Output of a DFT surrogate (not first-principles results).

P63/mmc Sr(0001) on P63/mmc MgMoN2(0001) was studied in ML-r2SCAN+rVV10 with HSE06 band edges (remark: this method failed a lab check), where its n-type Schottky barrier equals 1.26 eV.
the In (101)/In2Ge2O7 (010) contact was studied in ML-r2SCAN+rVV10 with HSE06 band edges (remark: this method failed a lab check), where its n-type Schottky barrier equals 0.34 eV.
Within ML-r2SCAN+rVV10 with HSE06 band edges, the TmAu (100)/Ge2ON2 (110) contact (remark: this method failed a lab check; 4f levels left out) is found to have an n-type Schottky barrier of 0.68 eV.
the FePt (001)/TiO2 (101) [I41/amd] contact was studied in ML-r2SCAN+rVV10 with HSE06 band edges (remark: this method failed a lab check), where its n-type Schottky barrier equals 0.15 eV.
Fm-3m ThSe(100) on Fd-3m C(100) was studied in ML-r2SCAN+rVV10 with HSE06 band edges (remark: this method failed a lab check), where its n-type Schottky barrier equals 4.27 eV.
the ScAl3 (100)/Y6WO12 (10-11) contact was studied in ML-r2SCAN+rVV10 with HSE06 band edges (remark: this method failed a lab check), where its n-type Schottky barrier equals 0.36 eV.
Within ML-r2SCAN+rVV10 with HSE06 band edges, the Ni2Si (101)/Ge4As2Te7 (0001) contact (remark: this method failed a lab check) is found to have an n-type Schottky barrier of 0.16 eV.
Fm-3m Co2MnAl(100) on P-43m Cu3NbSe4(100) was studied in ML-r2SCAN+rVV10 with HSE06 band edges (remark: this method failed a lab check), where its n-type Schottky barrier equals 0.86 eV.